Estimates for ideal, clean interfaces

When I-42d CuAlTe2(110) on Fm-3m Mg2Sn(110) is calculated with ML-r²SCAN+rVV10, the interfacial work of separation is 0.6 J/m2.

When the tetragonal CaGeN2(001)/cubic LiF(100) interface is calculated with ML-r²SCAN+rVV10, the interfacial work of separation is 0.6 J/m2.

When the tetragonal AgAlTe2(103)/SnSe(111) [Cmcm] interface is calculated with ML-r²SCAN+rVV10, the interfacial work of separation is 0.5 J/m2.

We ran ML-r²SCAN+rVV10 on the trigonal Sc2C(10-10)/orthorhombic Ba2ZnBi2(110) interface (remark: this method failed a lab check: work of separation) and found that its interfacial work of separation is 1.1 J/m2.

We ran ML-r²SCAN+rVV10 on Pm-3m YPt3(111) on P4/mmm BaNb4O6(001) and found that its interfacial work of separation is 1.8 J/m2.

When the cubic HfO2(110)/trigonal BeF2(10-10) interface is calculated with ML-r²SCAN+rVV10, the interfacial work of separation is 1.5 J/m2.

When the cubic Ir(111)/orthorhombic TlAgTe(100) interface is calculated with ML-r²SCAN+rVV10 (remark: this method failed a lab check: work of separation), the interfacial work of separation is 1.7 J/m2.

We ran ML-r²SCAN+rVV10 on the orthorhombic Rb2PtS2(001)/rhombohedral LiCoO2(10-14) interface and found that its interfacial work of separation is 0.5 J/m2.

We ran ML-r²SCAN+rVV10 on the cubic Ge(100)/cubic RuSi(110) interface and found that its interfacial work of separation is 2.2 J/m2.

We ran ML-r²SCAN+rVV10 on the cubic Au(111)/orthorhombic Sr2SnS4(010) interface (remark: this method failed a lab check: work of separation) and found that its interfacial work of separation is 0.6 J/m2.

When the cubic ScRh3(110)/monoclinic Pt3Si(11-1) interface is calculated with ML-r²SCAN+rVV10, the interfacial work of separation is 3.8 J/m2.

When the cubic LaSn3(100)/cubic Mo3Ge(110) interface is calculated with ML-r²SCAN+rVV10, the interfacial work of separation is 3.6 J/m2.

When the rhombohedral Sr3P2O8(01-12)/orthorhombic Gd3NbO7(100) interface is calculated with ML-r²SCAN+rVV10, the interfacial work of separation is 1.9 J/m2.

We ran ML-r²SCAN+rVV10 on Pm-3m Ni3Ge(100) on P-421m BaS3(001) (remark: this method failed a lab check: work of separation) and found that its interfacial work of separation is 3 J/m2.

When the tetragonal Nb3B2(110)/orthorhombic SrCaSi(100) interface is calculated with ML-r²SCAN+rVV10 (remark: this method failed a lab check: work of separation), the interfacial work of separation is 2.1 J/m2.

We ran ML-r²SCAN+rVV10 on the hexagonal Mg(10-10)/tetragonal ScPO4(110) interface (remark: this method failed a lab check: work of separation) and found that its interfacial work of separation is 0.6 J/m2.